Learned estimates of DFT results.

Q: What does ML-r2SCAN+rVV10 with HSE06 band edges give for the SrNb2O6 (011)/Ta3N5 (001) heterojunction?
A: The Ev(film) - Ev(substrate) is -2.23 eV.

Q: What does ML-r2SCAN+rVV10 with HSE06 band edges give for the La2Zr2O7 (110)/WS2 (0001) heterojunction, lattice match 2?
A: The Ev(film) - Ev(substrate) is -1.15 eV.

Task: estimate the ML-r2SCAN+rVV10 with HSE06 band edges result for P63mc GaN(11-20) on P-4m2 InGaAs2(001) [zincblende (100)].
Answer: Ev(film) - Ev(substrate) -1.39 eV

Task: estimate the ML-r2SCAN+rVV10 with HSE06 band edges result for the hexagonal GaN (10-10)/Ag2SeO4 (001) heterojunction.
Answer: Ev(film) - Ev(substrate) 0.30 eV

Task: estimate the ML-r2SCAN+rVV10 with HSE06 band edges result for the Bi12SiO20 (110)/cubic C (110) heterojunction.
Answer: Ev(film) - Ev(substrate) 0.09 eV

Task: estimate the ML-r2SCAN+rVV10 with HSE06 band edges result for P-3m1 HfS2(0001) on Pbam PbZrO3(011).
Answer: Ev(film) - Ev(substrate) -0.07 eV

Q: What does ML-r2SCAN+rVV10 with HSE06 band edges give for the SrGd2O4 (001)/cubic ZrO2 (110) heterojunction (remark: 4f levels left out)?
A: The Ev(film) - Ev(substrate) is 0.17 eV.

Task: estimate the ML-r2SCAN+rVV10 with HSE06 band edges result for the GaP (110)/MgSc2S4 (110) heterojunction, lattice match 2.
Answer: Ev(film) - Ev(substrate) 1.39 eV

Q: What does ML-r2SCAN+rVV10 with HSE06 band edges give for the KTaO3 (110)/CaGe2O5 (10-1) heterojunction?
A: The Ev(film) - Ev(substrate) is 0.05 eV.

Q: What does ML-r2SCAN+rVV10 with HSE06 band edges give for the SrCl2 (111)/BeO (10-10) heterojunction?
A: The Ev(film) - Ev(substrate) is 0.42 eV.

Task: estimate the ML-r2SCAN+rVV10 with HSE06 band edges result for Pbcn CaNb2O6(010) on P21/m HfSe3(001).
Answer: Ev(film) - Ev(substrate) -2.54 eV

Task: estimate the ML-r2SCAN+rVV10 with HSE06 band edges result for Cmcm Ta3N5(001) on I41/amd ZrSiO4(100).
Answer: Ev(film) - Ev(substrate) 2.93 eV

Task: estimate the ML-r2SCAN+rVV10 with HSE06 band edges result for the KLaO2 (0001)/GaPO4 (0001) heterojunction.
Answer: Ev(film) - Ev(substrate) 2.09 eV

Task: estimate the ML-r2SCAN+rVV10 with HSE06 band edges result for P4/mbm KAlF4(001) on P-31m CaSb2O6(10-12).
Answer: Ev(film) - Ev(substrate) -0.04 eV

Q: What does ML-r2SCAN+rVV10 with HSE06 band edges give for the ZrSe2 (0001)/Na2Se (111) heterojunction?
A: The Ev(film) - Ev(substrate) is -0.30 eV.

Task: estimate the ML-r2SCAN+rVV10 with HSE06 band edges result for the RbLaSe2 (11-20)/MgPdF6 (01-12) heterojunction.
Answer: Ev(film) - Ev(substrate) 3.33 eV

Task: estimate the ML-r2SCAN+rVV10 with HSE06 band edges result for the SrS (100)/Cu2ZnSnS4 (001) heterojunction, lattice match 2.
Answer: Ev(film) - Ev(substrate) -1.07 eV

Task: estimate the ML-r2SCAN+rVV10 with HSE06 band edges result for C2/c LaNbO4(010) on P63mc AlN(11-20).
Answer: Ev(film) - Ev(substrate) -1.37 eV

Task: estimate the ML-r2SCAN+rVV10 with HSE06 band edges result for the ZnSiO3 (100)/AlInN2 (010) [wurtzite (10-10)] heterojunction, lattice match 3.
Answer: Ev(film) - Ev(substrate) -1.84 eV

Task: estimate the ML-r2SCAN+rVV10 with HSE06 band edges result for the Cu2ZnGeS4 (110)/Gd3NbO7 (100) heterojunction (remark: 4f levels left out).
Answer: Ev(film) - Ev(substrate) 1.88 eV

Task: estimate the ML-r2SCAN+rVV10 with HSE06 band edges result for P-4m2 AlInAs2(100) [zincblende (110)] on R-3m GaGeTe(0001).
Answer: Ev(film) - Ev(substrate) -0.48 eV

Task: estimate the ML-r2SCAN+rVV10 with HSE06 band edges result for the GdScO3 (110)/BaSiO3 (001) heterojunction (remark: 4f levels left out).
Answer: Ev(film) - Ev(substrate) 1.12 eV

Task: estimate the ML-r2SCAN+rVV10 with HSE06 band edges result for C2/m As2Te3(100) on P61 In2Se3(10-10).
Answer: Ev(film) - Ev(substrate) 0.69 eV

Q: What does ML-r2SCAN+rVV10 with HSE06 band edges give for the Ca3PN (100)/RuSb2 (110) heterojunction?
A: The Ev(film) - Ev(substrate) is 0.16 eV.

Q: What does ML-r2SCAN+rVV10 with HSE06 band edges give for the TlInTe2 (110)/ZrGeO4 (112) heterojunction?
A: The Ev(film) - Ev(substrate) is 3.31 eV.

Task: estimate the ML-r2SCAN+rVV10 with HSE06 band edges result for Immm Na2PtO2(011) on Cmcm KCuO2(110).
Answer: Ev(film) - Ev(substrate) 1.67 eV

Q: What does ML-r2SCAN+rVV10 with HSE06 band edges give for the Sb2S3 (100)/PbZrO3 (100) heterojunction?
A: The Ev(film) - Ev(substrate) is 0.33 eV.

Task: estimate the ML-r2SCAN+rVV10 with HSE06 band edges result for P42/mnm MnO2(110) on F-43m ZnSe(110).
Answer: Ev(film) - Ev(substrate) -1.13 eV

Task: estimate the ML-r2SCAN+rVV10 with HSE06 band edges result for P63mc GaN(11-20) on P-3m1 TiS2(0001).
Answer: Ev(film) - Ev(substrate) -0.52 eV

Q: What does ML-r2SCAN+rVV10 with HSE06 band edges give for the Bi2Al4O9 (100)/AlF3 (10-14) heterojunction?
A: The Ev(film) - Ev(substrate) is 5.65 eV.

Q: What does ML-r2SCAN+rVV10 with HSE06 band edges give for P4/nmm NdOBr(001) on R-3m Bi2Te2Se(0001) (remark: 4f levels left out)?
A: The Ev(film) - Ev(substrate) is -2.35 eV.

Task: estimate the ML-r2SCAN+rVV10 with HSE06 band edges result for the SrHBr (001)/CdP2 (100) heterojunction.
Answer: Ev(film) - Ev(substrate) -2.14 eV